Formula  Space group  Case  Theory  Remark  Result
Zr7VN8  #225  one zirconium and one vanadium atom with their lattice sites swapped, charge: 0  ML-r2SCAN  -  close anti-site pair energy 0.15 eV
In0.125Al0.875As/GaAs0.875P0.125 on GaP(001)  -  -  ML-HSE06 + spin-orbit coupling  this method failed a lab check  VBO (In0.125Al0.875As relative to GaAs0.875P0.125) -0.38 eV
β-In0.5Al0.5GaO3/β-Al0.5In0.25Ga1.25O3 heterojunction, strained to β-Al1.25In0.5Ga0.25O3 (−201)  -  -  an ML model of a dielectric-dependent hybrid + spin-orbit coupling  this method failed a lab check  CBO (β-Al0.5In0.25Ga1.25O3 relative to β-Al0.5In0.5GaO3) 0.13 eV
In0.125Ga0.875As0.8125Sb0.1875/In0.4375Al0.4375Ga0.125As0.875P0.125 heterojunction, strained to GaP0.3125Sb0.6875 (001)  -  -  ML-HSE06 + spin-orbit coupling  this method failed a lab check  VBO (In0.125Ga0.875As0.8125Sb0.1875 relative to In0.4375Al0.4375Ga0.125As0.875P0.125) 0.49 eV
F-43m BN(110) contacted by Im-3m Mo(100)  -  -  ML-r2SCAN+rVV10 with HSE06 band edges  this method failed a lab check  electron Schottky barrier 3.16 eV
amorphous AlYOx (Al:Y = 89:11)  -  -  ML-r2SCAN with HSE06's shift  a learned potential made the glass; this method failed a lab check  estimated Tauc optical gap 5.79 eV
Li2Al3AsS4  #119  -  ML-r2SCAN  -  hole mass 1.07 m_e
amorphous Te0.53As0.29Ge0.18  -  -  ML-HSE06  a learned potential made the glass  estimated energy gap excluding band tails 1.36 eV
amorphous silicon calcium yttrium oxynitride (Si0.5Ca0.32Y0.18O1.299N0.194)  -  -  ML-r2SCAN with HSE06's shift  a learned potential made the glass; this method failed a lab check  estimated Tauc optical gap 5.35 eV
Ni3(PO4)2  P21/c  Ni migration by the vacancy mechanism, charge: 2, path: the easiest  ML-r2SCAN+U on a learned potential's paths  -  migration energy 1.53 eV
BiCoC3O3  #141  -  ML-HSE06  -  electronic part of the relative permittivity (ε_el) 3.93
amorphous As0.45Ga0.43H0.12 (ρ = 2.317 g/cm³)  -  -  ML-r2SCAN+rVV10  a learned potential made the glass  elastic modulus 72 GPa
Fm-3m CaS(100)/P63/mmc GaAlS2(10-10) heterostructure  -  -  ML-r2SCAN+rVV10 with HSE06 band edges  -  VBO (CaS relative to GaAlS2) -0.26 eV
pyrochlore Hg2Nb2O7  -  -  ML-r2SCAN  -  incompressibility 169 GPa
Ti15NiTe9(301) slab  #127  -  ML-r2SCAN  -  work function 3.75 eV
amorphous Se0.51In0.26S0.13Ge0.1  -  -  ML-r2SCAN+rVV10  a learned potential made the glass  formation energy -0.45 eV/atom
KAg3Se2  P-3m1  -  ML-HSE06  -  estimated energy gap 1.90 eV
K2BaS12O12  #13  -  ML-HSE06  -  estimated energy gap 3.87 eV
monolayer antimonene on Ag(110)  -  -  ML-r2SCAN+rVV10 with HSE06 band edges  this method failed a lab check  electron Schottky barrier 0.60 eV
CaMgAs4H4F28  #2  -  ML-r2SCAN+rVV10  -  estimated energy gap 6.40 eV
Cs2MgHf2Se6  C2/m  -  ML-HSE06  -  estimated energy gap 2.15 eV
RbY3H2F8  F-43m  -  ML-HSE06  -  estimated energy gap 6.88 eV
Fm-3m KBr(100) on Fm-3m NaBr(100), fit 2  -  -  ML-r2SCAN+rVV10 with HSE06 band edges  -  VBO (KBr relative to NaBr) -0.03 eV
GaSb0.0625As0.9375/In0.5Al0.125Ga0.375As0.8125Sb0.1875 heterojunction, strained to In0.1875Al0.8125As (001)  -  -  ML-HSE06 + spin-orbit coupling  this method failed a lab check  CBO (In0.5Al0.125Ga0.375As0.8125Sb0.1875 relative to GaAs0.9375Sb0.0625) -0.11 eV